Estimated by a model fitted to DFT

Q: What does ML-predicted HSE06 give for a nearest-neighbor Nᵢ–La_Hf pair in monoclinic hafnium(IV) oxide (space group No. 14) (remark: shallow levels aren't counted)?
A: The (2-/4-) transition level above the valence band is 3.92 eV.

Q: What does ML-estimated HSE06 give for a nearest-neighbor Cuᵢ–Crᵢ pair in diamond cubic elemental silicon (space group No. 227) (remark: shallow levels aren't counted)?
A: The (+/0) donor level above the valence band is 1.07 eV.

Task: estimate the estimated HSE06 result for a nearest-neighbor P_O–Be_Sc pair in bixbyite scandium sesquioxide (remark: shallow levels aren't counted).
Answer: (2+/0) transition level above the valence band 3.12 eV

Task: estimate the surrogate HSE06 result for a nearest-neighbor P_Si–P_O pair in α-quartz silicon(IV) oxide (space group No. 154) (remark: shallow levels aren't counted).
Answer: (2+/+) double donor level above the valence band 1.75 eV